# ML estimates

| Formula | Method | Remark | Work of separation [J/m²] |
|---|---|---|---|
| InAs (100) covered by DyH2 (110) | ML-r2SCAN+rVV10 | this method failed a lab check | 1.69 |
| Ho (0001) covered by CuAl (001) | ML-r2SCAN+rVV10 | this method failed a lab check | 3.26 |
| monoclinic Al2O3 (100) covered by MoSi2 (001) | ML-r2SCAN+rVV10 | this method failed a lab check | 0.51 |
| Hf3AlN (010) covered by TiB2 (0001) | ML-r2SCAN+rVV10 | this method failed a lab check | 6.53 |
| YGa2 (10-11) covered by CuAl2 (110) | ML-r2SCAN+rVV10 | this method failed a lab check | 2.06 |
| P-6m2 WC(10-10) on Pbcn FeAl3Si2(001) | ML-r2SCAN+rVV10 | this method failed a lab check | 3.84 |
| MoO3 (100) covered by LaBi (100) | ML-r2SCAN+rVV10 | this method failed a lab check | 1.10 |
| YSi (010) covered by Mg (0001) | ML-r2SCAN+rVV10 | this method failed a lab check | 1.30 |
| CuAl (10-1) covered by TiW (100) [bcc (100)] | ML-r2SCAN+rVV10 | this method failed a lab check | 3.86 |
| P (010) covered by MoSe2 (0001) | ML-r2SCAN+rVV10 | this method failed a lab check | 0.34 |
| R-3m Y2C(10-14) on Pm-3m CoAl(110) | ML-r2SCAN+rVV10 | this method failed a lab check | 2.54 |
| Fddd TiGe2(010) on I-42m Cu2ZnGeS4(001) | ML-r2SCAN+rVV10 | this method failed a lab check | 0.91 |
| P42/mnm IrO2(110) on Fm-3m ScN(100) | ML-r2SCAN+rVV10 | this method failed a lab check | 1.78 |
| GaP (110) covered by SiC (110) [F-43m] | ML-r2SCAN+rVV10 | this method failed a lab check | 2.23 |
| Fm-3m Ir(111) on P3121 Se(10-10) | ML-r2SCAN+rVV10 | this method failed a lab check | 2.44 |
| Fdd2 Ba3P4(010) on Pm-3m ScF3(110) | ML-r2SCAN+rVV10 | this method failed a lab check | 0.86 |
| tetragonal ZrO2 (001) covered by MgSb2O6 (100) | ML-r2SCAN+rVV10 | this method failed a lab check | 1.94 |
| P63/m Ba4Ta2O9(10-10) on F-43m ScAuSn(110) | ML-r2SCAN+rVV10 | this method failed a lab check | 0.96 |
| La2SiO5 (100) covered by SrZnF4 (001) | ML-r2SCAN+rVV10 | this method failed a lab check | 1.07 |
| P63mc BeO(10-10) on P21/c Ca3WO6(001) | ML-r2SCAN+rVV10 | this method failed a lab check | 1.53 |
| GeS (100) covered by TiN (100) | ML-r2SCAN+rVV10 | this method failed a lab check | 0.69 |
| Pm-3m HoTl(110) on F-43m ZnS(100) | ML-r2SCAN+rVV10 | this method failed a lab check | 1.71 |
| CuInSe2 (101) covered by rhombohedral Al2O3 (0001) | ML-r2SCAN+rVV10 | this method failed a lab check | 0.68 |
| ZnO (10-10) covered by Sb (0001) | ML-r2SCAN+rVV10 | this method failed a lab check | 0.60 |